Estimates, from a fitted model

ML-estimated band gap energy [eV]
Fe<sub>0.96</sub>Te<sub>2</sub>V<sub>0.04</sub> | 0.33
Rb<sub>3</sub>S<sub>11</sub>V<sub>2</sub> | 1.6
K<sub>0.5</sub>Rb<sub>0.5</sub>MgSb (potassium rubidium magnesium antimonide) (space group P4/nmm) | 1.0
GeCrS<sub>4</sub> | 1.5
BaGeCdSe<sub>4</sub> (space group Ama2) | 2.6
AgNiAlF<sub>6</sub> (silver nickel aluminum fluoride) | 5.3
Cd<sub>3</sub>As<sub>1.02</sub>P<sub>0.98</sub> | 0.21
F2 | 6.1